Note: every value here is a machine-learned estimate of the named method's result; none was calculated or measured. Some random noise has been added.

For Nb on Si's site next to Se on Ge's site in zinc-blende SiGe (F-43m, an ordered alloy), the Eb for neutral defects (positive means attraction) at the estimated HSE06 hybrid DFT level of theory is 1.7 eV.
Property: sequential binding energy (energy with which the preformed neutral cluster holds one further neutral interstitial); system: an interstitial Cl atom attached to a single SeV defect in α-Ge; estimated HSE06 hybrid DFT value: about 2.7 eV.
Turning to a layer of W(110) on a substrate of NbN(110) with 12.2 H atoms per square nanometre sandwiched between them (remark: not checked against measurements), the estimated r2SCAN meta-GGA interfacial work of separation amounts to about 2.5 J/m².
In the case of one Te atom in place of a host Si atom located at the Si(110)/Mo₃Ge boundary (remark: an idealized interface), the segregation energy (energy change on moving the dopant from inside the semiconductor to its most stable interface site) from estimated r2SCAN meta-GGA is about -2.01 eV.
For TiN(001) coated with Au(111), with C at 11.2 atoms per nm² at the boundary (remark: this method has passed no lab check, and failed one on pairs that react), estimated r²SCAN+rVV10 gives the work of separation (relaxed separated slabs minus the joined interface, per unit area, with the impurity on its preferred side) as about 1.1 J/m².
The estimated r2SCAN meta-GGA data give the interface segregation energy (referenced to the dopant inside the semiconductor, negative if the best interface site attracts it) for interstitial Pd at the interface that Si(001) forms with VGe₂ (remark: an idealized interface) as -1.65 eV.
System: Sb on O's site next to Ta on Zn's site in wurtzite ZnO (P63mc); functional: estimated HSE06 hybrid DFT; binding energy (positive if they attract) (between neutral defects): 1.87 eV.
For a substitutional C atom at the Si(110) face beneath a layer of EuSi₂ (remark: an idealized interface), the best-site segregation energy (interface minus semiconductor interior) expected from estimated r2SCAN meta-GGA is about -1.8 eV.
Applied to the Mo(110)-on-tetragonal zirconia-structured ZrO₂(101) interface carrying a sheet density of 1.0e15 Cl atoms per cm² (remark: not checked against measurements), estimated r2SCAN meta-GGA gives the work of separation (relaxed separated slabs minus the joined interface, per unit area, with the impurity on its preferred side) as 0.0 J/m².
Note on the vanadium interstitial bound to a monovacancy with three Si substituted in its first shell in Ge (remark: all defects neutral): stepwise interstitial binding energy with estimated HSE06 hybrid DFT is 3.96 eV.
What does estimated HSE06 hybrid DFT give for the association energy for neutral pair from neutral constituents (isolated defects minus complex) of the complex formed by O-site Se and Ti-site Re (SeO–ReTi) in tetragonal strontium titanate? 0.6 eV.
Within estimated r2SCAN meta-GGA, the segregation energy (final minus initial energy as the dopant leaves the semiconductor interior for the best interface site) for an interstitial C atom in the interfacial region of Pt/Si(111) (remark: an idealized interface) comes to -3.4 eV.
For Co_{i}–P_{O} in IGZO (InGaZnO4) (P2/m, ordered alloy), the estimated HSE06 hybrid DFT binding energy (positive if they attract) (between neutral defects) is about 2.21 eV.
With estimated r²SCAN+rVV10, the separation energy per unit area (after relaxation, impurity kept on the side that minimizes the energy) for the La(111)/TaC(110) interface after the addition of S at a coverage of 3/4 ML (remark: this method has passed no lab check, and failed one on pairs that react) is 4.0 J/m².
Here the solute segregation energy (energy with the dopant at its preferred interface site less that with it in the semiconductor) for interstitial Cu at the boundary between Si(001) and a film of HfB₂ (AlB2 type) (remark: an idealized interface) is given by estimated r2SCAN meta-GGA as -1.25 eV.
[estimated r2SCAN meta-GGA] The interface segregation energy (lowest-energy interface site minus semiconductor bulk site) for an interface between ScGa₃ (relaxed from COD 1523115) and Si(110) containing a single Zn atom replacing Si (remark: an idealized interface) is about -2.2 eV.
